the orthorhombic Pd7Se4 (010)/cubic cadmium fluoride (110) interface was studied in ML-r2SCAN+rVV10 (remark: this method failed a lab check), where its work of separation equals 0.89 J/m².
Within ML-r2SCAN+rVV10, the hexagonal YCu5 (10-10)/cubic lithium bromide (100) interface, fit 2 (remark: this method failed a lab check) is found to have a work of separation of 0.58 J/m².
Within ML-r2SCAN+rVV10, P-4m2 HgCdTe2(001) [zincblende (100)] on I4/mmm TaNi2(001) (remark: this method failed a lab check) is found to have a work of separation of 1.89 J/m².
the orthorhombic calcium zirconate (010)/α-B6O (0001) interface was studied in ML-r2SCAN+rVV10 (remark: this method failed a lab check), where its work of separation equals 2.56 J/m².
the trigonal Sb2Te (0001)/orthorhombic barium magnesium fluoride (010) interface was studied in ML-r2SCAN+rVV10 (remark: this method failed a lab check), where its work of separation equals 0.23 J/m².
Fm-3m SrS(100) on Fm-3m MgSe(100) was studied in ML-r2SCAN+rVV10 (remark: this method failed a lab check), where its work of separation equals 0.55 J/m².
Within ML-r2SCAN+rVV10, the orthorhombic germanium selenide (100)/trigonal lanthanum oxide (0001) interface (remark: this method failed a lab check) is found to have a work of separation of 0.58 J/m².
the cubic TaIr3 (100)/orthorhombic tantalum(V) nitride (001) interface was studied in ML-r2SCAN+rVV10 (remark: this method failed a lab check), where its work of separation equals 3.36 J/m².